Estimates, from a fitted model

# ML-estimated hardness [GPa]; ML-estimated Debye temperature θ_D [K]; ML-estimated linear thermal expansivity [ppm/°C]; ML-estimated volume per atom [Å^3]
Fe2MoP4 is 10.1, 591, 9, 13.2
iron nickel telluride Fe0.969Ni0.051Te is 1.93, 197, 17, 21
Tl-Ag compound Tl2Ag is 0.70, 112, 29, 24
Mn2.66B2Pt0.08Rh4.92 is 6.2, 357, 11, 12.2
Al(CoB)2 is 10.3, 684, 10, 9.0
ordered Hf0.5Zr0.5Ta0.5Nb0.5B2 is 19.2, 576, 6.1, 12.1
GeMnN2O9Sr is 2.74, 371, 15, 12.9
BC3Zr4 is 18.6, 684, 6.9, 13.2
ordered ScIn0.25Ga0.75 is 3.40, 321, 14, 21
copper bismuth sulfide Cu12Bi4S13 is 1.76, 193, 14, 19.3
chromium nickel boride Cr0.94Ni0.06B2 is 18.2, 926, 10, 7.8
AsIr is 7.3, 290, 9, 15.7
europium thallium samarium sulfide EuTlSmS3 is 1.76, 212, 13, 27
nickel rhodium selenide NiRhSe is 2.46, 299, 13, 14.3
magnesium nickel boride Mg2Ni6B (space group Fm-3m) is 7.0, 428, 13, 11.5
CoNbCrVHf is 6.7, 310, 8, 15.1